Surrogate-model predictions

Formula; System; Theory; Remark; +3/0 level, VBM-referenced [eV]
monoclinic HfO2; nearest-neighbor pair of P substituting for Hf and N in place of one O atom; ML-predicted HSE06; shallow levels aren't counted; 1.73